# Output of a DFT surrogate for real and hypothetical materials

## Ir (Im-3m), dilute W solute
ML-r2SCAN results
enthalpy of solution from the pure element: -1.22 eV

## monolayer phosphorene on Ir(100)
ML-r²SCAN+rVV10 with HSE06 band edges results
remark: this method failed a lab check
n-type Schottky barrier: 0.28 eV

## melt-quenched amorphous Si0.45La0.28Mg0.27O1.216N0.249
an ML model of a learned potential results
ρ_mass: 4.05 g/cm³

## La6Al2CO (Fm-3m)
ML-r2SCAN results
electron-phonon resistivity at 300 K: 50 μΩ-cm